ML estimates for known or invented materials (not calculations)

Task: estimate the ML-DFT (r2SCAN) result for Pd1 Sc2 Sn1 [Fm-3m].
Answer: heat of formation -0.74 eV/atom

Q: What does ML-DFT (r2SCAN) give for Al12 Cu4 Hf4 Hg1 Sc3 [R-3m]?
A: The heat of formation is -0.47 eV/atom.

Q: What does ML-DFT (r2SCAN) give for Ag1 Pt2 S3 [P42/mmc]?
A: The heat of formation is -0.35 eV/atom.

Task: estimate the ML-r2SCAN+rVV10 result for Nb3 S6 V1 [Pmma].
Answer: heat of formation -1.38 eV/atom

Q: What does ML-DFT (r2SCAN) give for Dy1 Pd1 Si1 [Pnma]?
A: The heat of formation is -1.05 eV/atom.

Task: estimate the ML-DFT (r2SCAN) result for Cr2 Dy1 Ge2 [I4/mmm].
Answer: heat of formation -0.50 eV/atom

Task: estimate the ML-DFT (r2SCAN) result for Ga1 Lu1 Mg2 Mn1 V6 [I4].
Answer: heat of formation -0.04 eV/atom

Task: estimate the ML-DFT (r2SCAN) result for I1 Nd3 O14 Pb1 Sn3 [P3121].
Answer: heat of formation -2.22 eV/atom

Q: What does ML-DFT (r2SCAN) give for Co1 Ni5 [P4/mmm]?
A: The heat of formation is 0.01 eV/atom.

Q: What does ML-DFT (r2SCAN) give for Cs1 O9 P3 Yb1 [P-6c2]?
A: The heat of formation is -2.63 eV/atom.

Task: estimate the ML-DFT (r2SCAN) result for Au4 Ca2 Ge3 Zn1 [P-4m2].
Answer: heat of formation -0.49 eV/atom

Q: What does ML-DFT (r2SCAN) give for Ge3 O24 Sn2 Ti1 Zr6 [P63/m]?
A: The heat of formation is -2.88 eV/atom.

Q: What does ML-DFT (r2SCAN) give for K2 O12 Ru1 Te3 [R-3m]?
A: The heat of formation is -1.31 eV/atom.

Task: estimate the ML-r2SCAN+rVV10 result for Ga8 Si1 [Cmce].
Answer: heat of formation 0.11 eV/atom

Task: estimate the ML-r2SCAN+rVV10 result for Ag3 Sb1 [I4/mmm].
Answer: heat of formation 0.09 eV/atom

Task: estimate the ML-hybrid DFT (HSE06) result for Eu1 I3 O9 [P21/c].
Answer: heat of formation -0.79 eV/atom

Q: What does ML-DFT (r2SCAN) give for N4 Si2 Zr1 [P-3m1]?
A: The heat of formation is -1.29 eV/atom.

Task: estimate the ML-r2SCAN+rVV10 result for Sc8O3PBi4 [R-3m].
Answer: heat of formation -1.72 eV/atom

Q: What does ML-DFT (r2SCAN) give for Cu1 Rh2 Sb1 [I4/mmm]?
A: The heat of formation is -0.30 eV/atom.

Task: estimate the ML-DFT (r2SCAN) result for CaAgPd2 [Cmcm].
Answer: heat of formation -0.46 eV/atom

Task: estimate the ML-DFT (r2SCAN) result for B3 Ir3 Pd4 Rh2 Sc3 [Pm].
Answer: heat of formation -0.77 eV/atom

Q: What does ML-DFT (r2SCAN) give for La2Ni4AlSi [P-3m1]?
A: The heat of formation is -0.57 eV/atom.

Task: estimate the ML-r2SCAN+U result for Co1 Na1 O8 S2 [C2/m].
Answer: heat of formation -1.58 eV/atom

Q: What does ML-DFT (r2SCAN) give for Au6 Ba8 In6 Sn9 [P3m1]?
A: The heat of formation is -0.67 eV/atom.